| formula | symmetry | system | method | remark | defect formation energy with E_F halfway between the VBM and CBM [eV] |
|---|---|---|---|---|---|
| Ca3SrO4 | Cmmm | Sr vacancy, in the growth that favours it most | ML-r²SCAN with HSE06 band edges | further charges may be stable | 0.28 |
| Ba4O(SO3)S2 | Pm, No. 6 | O-site vacancy (V(O)), in the growth limit that most favours this defect | ML-r²SCAN with HSE06 band edges | further charges may be stable | 0.37 |
| YP5 | P21/m, No. 11 | S on the P site (S(P)), in the growth limit that most favours this defect | ML-r²SCAN with HSE06 band edges | further charges may be stable | 1.08 |
| Mg2SnGeN4 | Pmn21, No. 31 | H at an interstitial site (H(i)), in the growth limit that most favours this defect | ML-r²SCAN with HSE06 band edges | further charges may be stable | 0.54 |